{"compound": "junction between Y₀.₅Bi₀.₅ScO₃ and CaZrO₃, coherently strained to (001)-oriented KTaO₃", "method": "an ML model of a dielectric-dependent hybrid + SOC", "remark": "this method failed a lab check", "VBO (first layer relative to the second layer) [eV]": 1.36}
{"compound": "junction between Sr₀.₅Pb₀.₅HfO₃ and PbTiO₃, coherently strained to (001)-oriented SrTiO₃", "method": "an ML model of a dielectric-dependent hybrid + SOC", "remark": "this method failed a lab check", "VBO (first layer relative to the second layer) [eV]": -0.17}
{"compound": "junction between K₀.₅Ag₀.₅NbO₃ and PbTiO₃, coherently strained to (001)-oriented La₀.₅Y₀.₅ScO₃", "method": "an ML model of a dielectric-dependent hybrid + SOC", "remark": "this method failed a lab check", "VBO (first layer relative to the second layer) [eV]": -0.71}
{"compound": "junction between β-AlIn₀.₂₅Ga₀.₇₅O₃ and β-Ga₂O₃, coherently strained to (010)-oriented β-Al₁.₂₅Ga₀.₇₅O₃", "method": "an ML model of a dielectric-dependent hybrid + SOC", "remark": "this method failed a lab check", "VBO (first layer relative to the second layer) [eV]": -0.03}
{"compound": "β-Al0.75In0.5Ga0.75O3/β-Al1.5In0.25Ga0.25O3 on β-Al0.25Ga1.75O3(010)", "method": "an ML model of a dielectric-dependent hybrid + SOC", "remark": "this method failed a lab check", "VBO (first layer relative to the second layer) [eV]": 0.26}
{"compound": "Sr0.5Pb0.5TiO3/BaTiO3 on BaSn0.5Ge0.5O3(001)", "method": "an ML model of a dielectric-dependent hybrid + SOC", "remark": "this method failed a lab check", "VBO (first layer relative to the second layer) [eV]": 0.70}
{"compound": "junction between NaNbO₃ and BiGaO₃, coherently strained to (001)-oriented SrTiO₃", "method": "an ML model of a dielectric-dependent hybrid + SOC", "remark": "this method failed a lab check", "VBO (first layer relative to the second layer) [eV]": -1.01}
{"compound": "junction between PbTiO₃ and K₀.₅Na₀.₅SbO₃, coherently strained to (001)-oriented BaSnO₃", "method": "an ML model of a dielectric-dependent hybrid + SOC", "remark": "this method failed a lab check", "VBO (first layer relative to the second layer) [eV]": 1.31}
{"compound": "junction between SrHfO₃ and LaAl₀.₅Lu₀.₅O₃, coherently strained to (001)-oriented LaGa₀.₂₅Sc₀.₇₅O₃", "method": "an ML model of a dielectric-dependent hybrid + SOC", "remark": "this method failed a lab check", "VBO (first layer relative to the second layer) [eV]": -0.69}
{"compound": "junction between Ba₀.₅Pb₀.₅TiO₃ and KTaO₃, coherently strained to (001)-oriented Sr₀.₅Ca₀.₅ZrO₃", "method": "an ML model of a dielectric-dependent hybrid + SOC", "remark": "this method failed a lab check", "VBO (first layer relative to the second layer) [eV]": 0.72}
{"compound": "junction between Sr₀.₅Pb₀.₅Zr₀.₇₅Hf₀.₂₅O₃ and Ba₀.₅Pb₀.₅SnO₃, coherently strained to (001)-oriented CaSnO₃", "method": "an ML model of a dielectric-dependent hybrid + SOC", "remark": "this method failed a lab check", "VBO (first layer relative to the second layer) [eV]": 0.91}
{"compound": "junction between BiAl₀.₂₅Sc₀.₇₅O₃ and Sr₀.₅Ca₀.₅HfO₃, coherently strained to (001)-oriented SrHf₀.₂₅Sn₀.₇₅O₃", "method": "an ML model of a dielectric-dependent hybrid + SOC", "remark": "this method failed a lab check", "VBO (first layer relative to the second layer) [eV]": 1.23}
{"compound": "junction between CaGeO₃ and K₀.₅Ag₀.₅SbO₃, coherently strained to (001)-oriented LaAl₀.₇₅Ga₀.₂₅O₃", "method": "an ML model of a dielectric-dependent hybrid + SOC", "remark": "this method failed a lab check", "VBO (first layer relative to the second layer) [eV]": -0.90}
{"compound": "junction between β-Al₀.₅In₀.₂₅Ga₁.₂₅O₃ and β-Al₀.₅In₀.₅GaO₃, coherently strained to (010)-oriented β-Al₀.₅In₀.₂₅Ga₁.₂₅O₃", "method": "an ML model of a dielectric-dependent hybrid + SOC", "remark": "this method failed a lab check", "VBO (first layer relative to the second layer) [eV]": -0.11}
{"compound": "junction between YScO₃ and PbTiO₃, coherently strained to (001)-oriented SrTiO₃", "method": "an ML model of a dielectric-dependent hybrid + SOC", "remark": "this method failed a lab check", "VBO (first layer relative to the second layer) [eV]": -1.17}
{"compound": "junction between LaAlO₃ and NaNb₀.₇₅Sb₀.₂₅O₃, coherently strained to (001)-oriented SrTiO₃", "method": "an ML model of a dielectric-dependent hybrid + SOC", "remark": "this method failed a lab check", "VBO (first layer relative to the second layer) [eV]": 0.23}